In0.5Al0.5As/ZnS0.3125Te0.6875 on InP(110) was studied in ML-HSE06 + SOC (remark: this method failed a lab check), where its conduction band lineup (ZnS0.3125Te0.6875 measured from In0.5Al0.5As) equals 0.30 eV.
Within ML-HSE06 + SOC, indium arsenide/AlSb0.25As0.75 on a (001) InAs substrate (remark: this method failed a lab check) is found to have a conduction band lineup (AlAs0.75Sb0.25 measured from InAs) of 0.90 eV.
Within ML-r2SCAN0, La2W3O12 (Ia-3d) is found to have a total (electronic + ionic) dielectric constant of 6.36.
Within ML-HSE06 + SOC, gallium arsenide/Ga0.875In0.125P on a (001) GaAs substrate (remark: this method failed a lab check) is found to have a valence band lineup (GaAs measured from In0.125Ga0.875P) of 0.32 eV.
Within ML-HSE06, Ba5Ge2N6 (C2/c) is found to have a predicted electronic band gap of 2.22 eV.
La2Zn2Si3 (Cmcm) was studied in ML-r2SCAN, where its Drude plasma energy ħΩ_p equals 2.54 eV.
Li on C's site in C30H15IN9 (P1) (in the growth that favours it most) was studied in ML-r2SCAN+rVV10 with HSE06 band edges (remark: further charges may be stable), where its energy of defect formation with the Fermi level at the gap centre equals 2.54 eV.
Within ML-r2SCAN, Ti4Mo2CoSn (R-3m) is found to have a shear modulus G of 64 GPa.